Estimates, from a fitted model

For each compound: ML-estimated electron affinity [eV]; ML-estimated dielectric constant ε_∞; ML-estimated total thermal conductivity [W/(m K)]
F9 Na3 Sc2 is 1.2, 2.00, 3.2
Ag1 F3 K2 is 1.7, 2.18, 1.5
HfAl2H5Cl3O is 2.6, 3.06, 2.1
trigonal Ag2 Ca1 Se4 Sn1 (No. 144) is 4.4, 7.6, 0.44
Zn0.5Sn1.5N2 is 4.2, 7.8, 14
Li1 P1 Se4 Tl2 is 3.9, 7.4, 0.47
Ca3As2 (tricalcium diarsenide) is 2.3, 7.3, 2.8
LiSr2In(CN2)4 is 1.7, 3.57, 2.3
HgH4C2BrN5 is 3.4, 3.42, 1.0
monoclinic Ag2 C4 N4 O4 Zn1 (No. 9) is 2.6, 2.91, 1.1
Li0.796Ag1.194Te is 3.6, 8.8, 0.58
Fe1 Ge1 H6 I3 N3 is 3.5, 3.87, 1.5
Ca0.99Sr0.01Te (Fm-3m) is 2.9, 5.8, 5.1
Al3 As6 Cs12 P1 is 0.75, 5.8, 0.46
orthorhombic GeO (germanous oxide) (No. 62) is 3.6, 6.3, 5.1
Br1 Cl6 Ir1 Na1 Rb2 is 4.7, 3.27, 0.67
Cs0.25FNi0.75 is 2.2, 2.99, 4.0
F (elemental fluorine) is 4.4, 2.24, 2.3
cubic Ba3 Sb1 Si1 (No. 221) is 1.7, 13.6, 0.69
Ga4 Se7 Sr1 is 3.8, 6.2, 0.70
Cu10 Ge1 Se6 Te2 is 4.3, 10.9, 0.8
CdP2Pb3S9 is 3.6, 7.0, 0.67
cubic SnH5N2CCl3 (No. 221) is 3.4, 3.12, 1.1
Cs2K4Ge3N6 is 0.38, 3.90, 2.1